Every entry in this file is a machine-learned estimate of what the listed functional would return, not a calculated or measured result. Some random noise has been added.

For Pt(111) in contact with rutile-type RuO2(100) across an interface containing 8.7 atoms of H per square nanometre (remark: this method has passed no lab check, and failed one on pairs that react), we find the estimated r2SCAN+rVV10 relaxed work of separation (cost per unit area of detaching the film, with the impurity on the more favourable face) to be about 1.40 J/m².
Note that the estimated r2SCAN segregation energy (best interface site versus semiconductor bulk, negative values favour pile-up) for B substituting for Si at the buried interface of Sn-covered Si(111) (remark: an idealized interface) is -0.09 eV.
The cumulative binding energy for the ZnB2V cluster in silicon (remark: all defects neutral), according to estimated HSE06, is about 2.9 eV.
At the estimated HSE06 level, the binding energy for a complex of one F atom in an interstitial position and Au on the Ge sublattice at nearest-neighbour separation in SiGe, ordered as zinc blende (the real alloy is random) (remark: all defects neutral) is 1.1 eV.
The estimated HSE06 data give the binding energy (cost of moving the two defects far apart, all species neutral) for the Fe-on-Te substitution in the first coordination shell of an adsorbed C atom in monolayer MoTe2 as 2.0 eV.
The estimated r2SCAN value of the relaxed work of separation (cost per unit area of detaching the film, with the impurity on the more favourable face) for Ta(110) on polar orthorhombic hafnia-type HfO2(110) with 6.8e14 atoms/cm² of B between them (remark: not checked against measurements) is 1.9 J/m².
Estimated pair binding energy for InGaZnO4 containing Ba on the In sublattice and the O monovacancy as nearest neighbours (remark: all defects neutral) (estimated HSE06): 3.0 eV.
